Machine-learning estimates

film of Re (0001) on wurtzite-structured BeO (10−10)
functional: ML-r2SCAN+rVV10
remark: this method failed a lab check
work of separation: 0.88 J/m²

NaLaSiS$_{4}$ (space group P2$_{1}$/m, no. 11)
functional: ML-r2SCAN+rVV10
electron effective mass: 1.17 electron masses

SrB$_{2}$S$_{3}$O$_{13}$ (space group Pnma, no. 62)
functional: ML-r2SCAN
electronic permittivity: 2.46

Pd2RhSn (space group P4/mbm)
functional: ML-r2SCAN
plasma frequency: 3.66 eV

Si$_{0.88}$Sc$_{0.07}$Ti$_{0.05}$O$_{1.405}$N$_{0.373}$ glass
functional: an ML model of a learned potential
density: 2.52 g/cm³

Ti$_{3}$Au/ZnSe (110)
functional: ML-r2SCAN with HSE06 band edges
remark: this method failed a lab check
electron barrier: 0.60 eV

CrIn$_{5}$Si$_{2}$N (space group I4$_{1}$md, no. 109)
functional: ML-r2SCAN, quasi-harmonic to first order
mean linear thermal expansion at 300 K by r2SCAN: 13.5 10⁻⁶/K

Sr$_{3}$ZrO$_{5}$ (space group C2/m, no. 12)
functional: ML-r2SCAN
remark: without LO-TO splitting
highest zone-center phonon: 685 cm⁻¹

HgZn$_{2}$Te$_{3}$ (space group Fdd2, no. 43), Hg and Zn on each other's sites, charge: 0
functional: ML-r2SCAN
energy to exchange two nearby atoms: 0.03 eV

Sr2MgSe5 (space group Pnma)
functional: ML-r2SCAN+rVV10
remark: without LO-TO splitting
highest zone-center phonon: 300 cm⁻¹

KLaHfSe$_{4}$ (space group P2$_{1}$, no. 4)
functional: ML-r2SCAN and r2SCAN+rVV10
static dielectric constant: 15.0

ZnO (space group P6$_{3}$mc, no. 186), Al substituting for Zn (Al$_\text{Zn}$), Δμ at the growth limit of lowest defect ΔH$_{f}$
functional: ML-r2SCAN with HSE06 band edges
remark: further charges may be stable
formation energy with Fermi level in mid gap: -1.15 eV

crystalline TaZrC2 on amorphous Al2O3 with 4.5 O/nm² between them
functional: ML-r2SCAN
remark: a learned potential made the glass; this method failed a lab check
effective work function: 3.79 eV

Ga (space group Im-3m, no. 229), dilute Ag solute
functional: ML-r2SCAN
heat of solution from its element: 0.28 eV

Rb$_{3}$NbF$_{7}$ (space group Cm, no. 8), Ti substituting for Nb (Ti$_\text{Nb}$)
functional: ML-HSE06
remark: further charges may be stable
transition level above valence band (0/-1): 1.71 eV

BaZnAsF (space group P4/nmm, no. 129), Sm substituting for Ba (Sm$_\text{Ba}$), Δμ at the growth limit of lowest defect ΔH$_{f}$
functional: ML-r2SCAN with HSE06 band edges
remark: further charges may be stable
formation energy with Fermi level in mid gap: 0.22 eV

U3N5 (space group I4/m)
functional: ML-r2SCAN
bulk modulus: 196 GPa

Ti2HgCdB3(0001) slab (space group P-3m1, trigonal)
functional: an ML model of the study of adsorption in HSE06 (starting from r2SCAN's structures)
adsorption energy of O by HSE06: 2.15 eV

Nb$_{3}$Sb/diamond (100)
functional: ML-r2SCAN
interface energy: 3.93 J/m²

GaSe monolayer in contact with Zr (10-10)
functional: ML-r2SCAN+rVV10 with HSE06 band edges
remark: this method failed a lab check
electron barrier: 1.77 eV

ThNH (space group P4/nmm)
functional: ML-r2SCAN
formation energy: -1.42 eV per atom

ScCuAs2(102) slab (space group P4/nmm, tetragonal)
functional: ML-r2SCAN+rVV10
work function: 4.34 eV

Mg$_{13}$ZrGe$_{7}$P$_{7}$ (space group P-1, no. 2), (120) facet
functional: ML-RPBE
adsorption energy of H by RPBE: -0.19 eV

C$_{10}$H$_{13}$BiCl$_{2}$O$_{2}$ (space group P-1, no. 2)
functional: ML-HSE06
estimated band gap: 4.43 eV